Surrogate-model predictions

{"compound": "Fm-3m TaN(100) deposited on Pm-3n V3Sb(100)", "method": "surrogate r2SCAN+rVV10", "work of separation [J/m²]": 3.08}
{"compound": "Pm-3m YMg(111) deposited on Fm-3m LaTe(100)", "method": "surrogate r2SCAN+rVV10", "work of separation [J/m²]": 1.2}
{"compound": "Fm-3m YB12(110) deposited on Pm-3n W(100)", "method": "surrogate r2SCAN+rVV10", "work of separation [J/m²]": 5.2}
{"compound": "I4/mmm In(110) deposited on Fd-3m C(100)", "method": "surrogate r2SCAN+rVV10", "remark": "this method failed a lab check: work of separation", "work of separation [J/m²]": 3.29}